Predictions of a model fitted to DFT for materials that may not exist (not simulated directly).

CsRbZnSn in R3, No. 146 by ML-HSE06 -> reflectance R (hν < Eg) 0.22